Surrogate-model predictions

Formula	Space group	System	Theory	Result
InGaZnO4	P2/m	O_i interstitial beside a K interstitial, an ordered alloy	ML-predicted HSE06	binding energy for K_i(+1) + O_i(0) → K_i–O_i(+1) 0.17 eV
alpha-Al2O3	R-3c	La_Al-Li_Al pair	ML-estimated HSE06	binding energy (attraction positive) for La_Al(0) + Li_Al(+1) → La_Al–Li_Al(+1) 1.62 eV
polar orthorhombic HfO2	-	Br at a site normally held by O immediately neighbouring the In-on-Hf substitution	estimated HSE06	binding energy (positive if they attract) (Br_O(+1) + In_Hf(-1) → Br_O–In_Hf(0)) 0.67 eV
wurtzite GaN	P63mc	substitutional Sc on the Ga site and La on the Ga sublattice on neighbouring sites	estimated HSE06	binding energy with the Fermi level at the valence band's top 0.08 eV